Learned estimates of DFT results for real and hypothetical materials

Th2Zr2Mg in P4/mbm, (201) surface; ML-RPBE; RPBE adsorption energy of H -0.81 eV
AlAs in Pnma, (103) face; an ML model of the study of adsorption in HSE06 (starting from r²SCAN's structures); HSE06 ΔE_ads(S) -0.46 eV
SrMg3ZnIn5 in P4/mmm, (001) face; ML-r2SCAN; nitrogen adsorption energy calculated with the r²SCAN functional 0.12 eV
Hf5ZnB8 in I-43m, (111) face; an ML model of the study of adsorption in HSE06+D4 (starting from r²SCAN's structures); adsorption energy of hydrogen from HSE06 with the D4 dispersion correction -1.19 eV
CuPt in P4/mmm, (101) face; ML-RPBE; E_ads of COOH (RPBE) -0.44 eV
In2SnS in I-42d, (102) face; ML-RPBE; E_ads of HCOO (RPBE) -0.80 eV
Rb2ZrTe3O12 in R-3m, (02-21) face; an ML model of the study of adsorption in HSE06 (starting from r²SCAN's structures); HSE06 adsorption energy of H2O -1.25 eV
Ta5Al13Pd2 in I4/m, (001) face; an ML model of the study of adsorption in HSE06+D4 (starting from r²SCAN's structures); adsorption energy of carbon from HSE06 with the D4 dispersion correction 1.46 eV
Zr3Ni2PdZn3 in Cm, (131) face; ML-RPBE; RPBE adsorption energy of C 1.87 eV
V3C2 in Immm, (123) face; ML-RPBE; RPBE adsorption energy of O -1.95 eV
RuSiO4 in C2/m, (11-1) face; an ML model of the study of adsorption in HSE06 (starting from r²SCAN's structures); HSE06 ΔE_ads(Cl) 0.13 eV
La2Ir3Mg in R-3m, (0001) face; ML-RPBE; E_ads of CO (RPBE) -2.62 eV
In3Te2Bi6 in C2/m, (010) face; ML-RPBE; RPBE adsorption energy of C 4.45 eV
Y2Fe3Si5 in P4/mnc, (001) face; ML-r2SCAN; hydrogen adsorption energy calculated with the r²SCAN functional -0.68 eV
La2YFe9 in R-3m, (0001) surface; an ML model of the study of adsorption in HSE06 (starting from r²SCAN+rVV10's structures); HSE06 ΔE_ads(O) -1.66 eV
VNi2B2 in I4/mmm, (112) face; ML-r2SCAN; oxygen adsorption energy calculated with the r²SCAN functional -1.33 eV
K3Y6C3O11 in P-4m2, (110) face; ML-r2SCAN; fluorine adsorption energy calculated with the r²SCAN functional -2.75 eV
W2B in I4/mcm, (001) face; ML-RPBE; E_ads of COOH (RPBE) -1.70 eV
Zr3SiO in Cmcm, (130) face; an ML model of the study of adsorption in HSE06 (starting from r²SCAN's structures); HSE06 ΔE_ads(H) -1.49 eV
HfCu15Ge4 in P4/mmm, (115) face; ML-r2SCAN; nitrogen adsorption energy calculated with the r²SCAN functional -0.61 eV
CdZn2CrN4 in I-4, (102) surface; ML-RPBE; RPBE adsorption energy of H -0.90 eV
ordered Hf2Ga0.5Al0.5 in P4/mcc, (211) face; ML-RPBE; RPBE adsorption energy of S -3.31 eV
MnPd4Ag in P21/m, (001) surface; ML-RPBE; E_ads of CO (RPBE) -1.23 eV
InNi2Sn in Pmma, (001) face; ML-BEEF-vdW, on RPBE's structures; BEEF-vdW hydrogen adsorption energy E_ads -0.20 eV
Po3GeC in Cm, (001) surface; ML-BEEF-vdW, on RPBE's structures; CO adsorption energy (BEEF-vdW) -0.06 eV
Ag2MnSn in P63/mmc, (11-20) surface; ML-RPBE; RPBE adsorption energy of H 0.04 eV
Cr4SnBi3 in P6_3/mmc, (10-10) face; ML-RPBE; E_ads of CO (RPBE) -1.31 eV
Li2Fe3AsO8 in P63mc, (10-10) surface; an ML model of the study of adsorption in HSE06 (starting from r²SCAN's structures); HSE06 ΔE_ads(H) -1.26 eV
Tb2Pt2P in P4/mbm, (201) surface; an ML model of the study of adsorption in HSE06+D4 (starting from r²SCAN's structures); adsorption energy of hydrogen from HSE06 with the D4 dispersion correction -0.67 eV
SmPd2As2 in I4/mmm, (001) face; ML-RPBE; RPBE adsorption energy of C 3.27 eV
Nb4Tl2C3 in P-3m1, (0001) face; ML-r2SCAN; hydrogen adsorption energy calculated with the r²SCAN functional 0.28 eV
Sc3Ag4Zn4 in P4/mmm, (113) face; an ML model of the study of adsorption in HSE06 (starting from r²SCAN's structures); HSE06 ΔE_ads(H) -0.75 eV